ML-r2SCAN+rVV10 with HSE06 band edges gives a vacancy on the Sb sublattice in monoclinic InSb2Se4Cl (space group C2/m) (under the most favorable growth conditions for the defect) (remark: further charges may be stable) a formation energy (charge 0, Fermi level at VBM) of 1.36 eV. ML-r2SCAN meta-GGA predicts that cubic Sc6V2O (space group Fm-3m) has a ρ_0λ product of 32.7 ×10⁻¹⁶ Ω m². ML-r2SCAN meta-GGA predicts that trigonal W5Mn (space group P-3m1) has a ferromagnetic stabilization energy relative to the lowest competing magnetic order of -9 meV per magnetic atom. ML-r2SCAN meta-GGA predicts that orthorhombic SrGa2O4 (space group Pnma) (T = 300 K) has a C_V per unit volume of 2.97 MJ/(m³ K).